Surrogate-model predictions for materials that may not exist (not calculations)

ML-r2SCAN+rVV10 run on As6CsNa2Np in R3, rhombohedral finished: distance to the next valence band of its spin = 0.08 eV
ML-r2SCAN+rVV10 run on CuH32Li2N18Ti12 in P1, triclinic finished: distance to the next valence band of its spin = 0.41 eV
ML-r2SCAN+U+rVV10 run on RbCu2SrCl8 in P-1 finished: distance to the next valence band of its spin = 0.15 eV
ML-r2SCAN+U run on CaFe2O7Tb2 in P4_2/mnm, tetragonal finished: distance to the next valence band of its spin = 0.00 eV
ML-DFT (r2SCAN) run on disodium hexafluoroiridate in P4_2/mnm, tetragonal finished: distance to the next valence band of its spin = 0.00 eV
ML-r2SCAN+U run on ZnVWO6 in C2 finished: distance to the next valence band of its spin = 0.93 eV
ML-DFT (r2SCAN) run on Cr2HfMgS6 in R3, rhombohedral finished: distance to the next valence band of its spin = 0.02 eV
ML-r2SCAN+rVV10 run on CsGdS4 in P4/nbm finished: distance to the next valence band of its spin = 0.61 eV